Estimated by a model fitted to DFT

[estimated hybrid DFT (HSE06)] monoclinic HfO2, Cd-In pair (Cd_Hf–In_Hf) (remark: shallow levels aren't counted): transition level above valence band (0/-1) = 0.81 eV
[estimated hybrid DFT (HSE06)] In2O3 (space group Ia-3), Sb migration by the interstitial mechanism, bixbyite, charge +1: migration barrier = 1.19 eV
[ML-predicted hybrid DFT (HSE06)] monoclinic ZrO2 (space group P2_1/c, no. 14), Sc-Co pair (Sc_Zr–Co_i): binding energy (positive if they attract) (Fermi level at the host's own trapped hole's level) = 0.5 eV
[ML-hybrid DFT (HSE06)] ordered Hf0.5Zr0.5O2 (space group Pc, no. 7), I-La pair (I_O–La_Zr), chemically ordered alloy (remark: shallow levels aren't counted): transition level above valence band (+2/0) = 1.26 eV
[ML-predicted hybrid DFT (HSE06)] β-Ga2O3 (space group C2/m, no. 12), Na-Li pair (Na_Ga–Li_i) (remark: shallow levels aren't counted): transition level above valence band (0/-1) = 0.97 eV
[ML-estimated hybrid DFT (HSE06)] anatase TiO2 (space group I41/amd), Na on Ti's site next to P on O's site (remark: shallow levels aren't counted): transition level above valence band (-1/-4) = 3.09 eV
[ML-estimated hybrid DFT (HSE06)] diamond cubic Si (space group Fd-3m), Be on Si's site next to interstitial Ni (remark: shallow levels aren't counted): transition level below conduction band (-1/-2) = 0.3 eV
[estimated hybrid DFT (HSE06)] 4H-SiC, Au-B pair (Au_C–B_C): binding energy (positive if they attract) (Au_C(-1) + B_C(-1) → Au_C–B_C(-2)) = 0.17 eV
[ML-hybrid DFT (HSE06)] zinc-blende ZnTe, C-Cr pair (C_Zn–Cr_i): binding energy (positive if they attract) (C_Zn(+2) + Cr_i(0) → C_Zn–Cr_i(+2)) = 0.57 eV
[ML-hybrid DFT (HSE06)] sinoite (Si2N2O), As-Ga pair (As_N–Ga_O) (remark: shallow levels aren't counted): transition level above valence band (+1/0) = 2.53 eV
[ML-hybrid DFT (HSE06)] quartz (SiO2) (space group P3_221, no. 154), B-Be pair (B_Si–Be_i): binding energy (positive if they attract) (B_Si(-1) + Be_i(0) → B_Si–Be_i(-1)) = 0.41 eV
[ML-hybrid DFT (HSE06)] sapphire (Al2O3), Sn-Y pair (Sn_Al–Y_Al): binding energy (positive if they attract) (Sn_Al(+1) + Y_Al(0) → Sn_Al–Y_Al(+1)) = 0.12 eV